The room-temperature ML-estimated elastic constant C11 of AlMnIr2 is 220 GPa.